Estimated by a model fitted to DFT

tetragonal W2B(101) on top of tetragonal Gd2BiO2(103) was studied in ML-predicted r2SCAN+rVV10, where its separation work equals 2.69 J m-2.
Pm-3m HoMg(100) on Pnma PdGe(011) was studied in ML-predicted r2SCAN+rVV10, where its separation work equals 3.13 J m-2.
cubic NdHg(111) on top of hexagonal V2GaC(0001) was studied in ML-predicted r2SCAN+rVV10, where its separation work equals 3.08 J m-2.
hexagonal Ru(10-10) on top of hexagonal Ti3SiC2(0001) was studied in ML-predicted r2SCAN+rVV10, where its separation work equals 5.88 J m-2.